Surrogate-model predictions

compound	method	remark	result
P42/mnm MoO2(100) on Pnma TiB(101)	surrogate r2SCAN+rVV10	-	ideal work of separation (W_sep) 3.97 J m⁻²
ScGe(001)/Ta2O5(100) stack	surrogate r2SCAN+rVV10	this method failed a lab check: work of separation	ideal work of separation (W_sep) 1.45 J m⁻²
CoAl(110)/Hf5Si3(10-10) stack	surrogate r2SCAN+rVV10	-	ideal work of separation (W_sep) 4.1 J m⁻²
TiH2(101)/Ba2ZrO4(001) stack	surrogate r2SCAN+rVV10	this method failed a lab check: work of separation	ideal work of separation (W_sep) 0.71 J m⁻²
Fm-3m ZrC(100) on Fd-3m ZrW2(100)	surrogate r2SCAN+rVV10	-	ideal work of separation (W_sep) 3.7 J m⁻²
Ta2B(101)/FeNi3(100) stack	surrogate r2SCAN+rVV10	-	ideal work of separation (W_sep) 4.62 J m⁻²
TiN(001)–SiC(11−20) (4H type) interface	surrogate r2SCAN+rVV10	this method failed its lab check	separation work 2.15 J m⁻²
Ni3B(010)/ScAl3(111) stack	surrogate r2SCAN+rVV10	-	ideal work of separation (W_sep) 4.6 J m⁻²